Estimates, from a fitted model

# ML-estimated band gap [eV]; ML-estimated atomic volume [Å³]; ML-estimated Debye characteristic temperature [K]; ML-estimated coefficient of thermal expansion [10⁻⁶/K]; ML-estimated thermal conductivity [W/(m K)]
Cmc21 Li0.5Mg0.5Ge1.5Ga0.5N3 is 3.76, 11.51, 620, 5.6, 11.0
AgS2 is 1.63, 19.64, 240, 15.9, 9.1
Sr2V1.9P0.1Se3O15 is 2.85, 14.07, 340, 14.0, 1.73
SmCu2P2S7 is 2.20, 20.8, 270, 12.5, 0.95
In0.6TeCd0.4 is 0.80, 30.7, 150, 17.8, 0.56
Eu2FeGe2S6O is 2.03, 22.5, 260, 10.6, 1.33
Al0.79Ga3.21Bi2O9 is 2.92, 12.53, 400, 8.2, 2.90
CeHo3Cu3Te3S6 is 1.02, 23.0, 230, 10.7, 1.19